Values estimated by a neural network for known or invented materials (not calculations).

Ga3Co12Ge (R-3m) | ML-r²SCAN | phonon-limited resistivity at 300 K: 15.7 μΩ cm
Co/AlN(0001) interface | ML-r2SCAN with HSE06 band edges (remark: this method failed a lab check) | electron barrier: 2.97 eV
Ni2Be2Si (I4/m) | ML-r²SCAN | plasma frequency: 5.39 eV
amorphous Zr65Y28Hf7 oxide | ML-r2SCAN+rVV10 (remark: a learned potential made the glass) | density: 5.72 g/cm³
TaKAs2 (P-4m2), temperature: 300 | ML-r2SCAN+rVV10 | mean lattice thermal conductivity with one isotope of each element at 300 K by the Boltzmann equation in r2SCAN: 2.66 W/(m K)
ordered In0.5Al0.5Sb (I-42d), interstitial Li atom (Li_i) | an ML model of the study of a defect (r2SCAN+rVV10, against HSE06's band edges) (remark: further charges may be stable) | defect's formation energy in mid-gap, under the growth that favours it: 0.55 eV
Ag host with Pb solute at T = 850 K | ML-r²SCAN | free energy of segregation to grain boundaries: -0.28 eV
non-crystalline Sb12Se65Si23 | an ML model of a learned potential | density: 3.69 g/cm³
Al0.125Ga0.875As0.375Sb0.625/Al0.625In0.375P, coherently strained to (001)-oriented Si0.5625Ge0.4375 | ML-HSE06 with spin–orbit coupling (remark: this method failed a lab check) | hole barrier from the first layer into the second: 1.58 eV
Cs3HCr2O8 (C2/m) | ML-r²SCAN | hole mass: 10.6 m_e
non-crystalline Al0.73In0.16Ga0.06Sn0.05O1.525 | ML-r2SCAN+rVV10 (remark: a learned potential made the glass) | density: 4.20 g/cm³
ordered Zr3Se0.4S0.6 (Cmcm), (041) surface | ML-r²SCAN | surface energy: 1.57 J/m2